Estimates, from a fitted model

Columns: ML-estimated Hill shear modulus [GPa]; ML-estimated formation enthalpy [eV/atom]
Hf3NiSi, 80, -0.65
Ca3.5Lu0.5Bi3, 23.1, -0.98
EuAlAgSe3, 18.6, -1.29
Al0.75Zr0.25Ni, 63, -0.60
I2O7, 23.7, -0.14
Yb3Ga5O12, 84, -2.86
Mg0.92Ga1.8Fe0.2O4, 84, -2.48
Cs3HgI5, 4.46, -1.33